Machine-learning estimates, not calculations

At the surrogate r²SCAN+rVV10 level, P6222 NbSi2(0001)/P63/mcm Ti5Si3(0001) shows a work per unit area to separate the interface into two free surfaces of 3.54 J/m².

At the surrogate r²SCAN+rVV10 level, Cmcm ScGe(001)/Pmn21 TaIrTe4(001) shows a work per unit area to separate the interface into two free surfaces of 0.74 J/m².

According to surrogate r²SCAN+rVV10, Cmcm ZrSi(001) on Pca21 HfO2(110) (remark: this method failed a lab check: work of separation) has a work per unit area to separate the interface into two free surfaces of 2.19 J/m².

According to surrogate r²SCAN+rVV10, Pmmn Cu3Al(001)/Pmn21 AgCd2GaS4(010) (remark: this method failed a lab check: work of separation) has a work per unit area to separate the interface into two free surfaces of 1.16 J/m².

According to surrogate r²SCAN+rVV10, P41212 TeO2(101) on Cmcm InBr(010) has a work per unit area to separate the interface into two free surfaces of 0.4 J/m².

According to surrogate r²SCAN+rVV10, P63/mcm Ta5N6(0001)/Cmcm HfSi2(010) has a work per unit area to separate the interface into two free surfaces of 3.1 J/m².

According to surrogate r²SCAN+rVV10, Pm-3m MgPd(110)/Fm-3m ZrN(100) has a work per unit area to separate the interface into two free surfaces of 1.83 J/m².

According to surrogate r²SCAN+rVV10, P21/c Ca3WO6(10-1)/P31c Si3N4(10-10) has a work per unit area to separate the interface into two free surfaces of 3.43 J/m².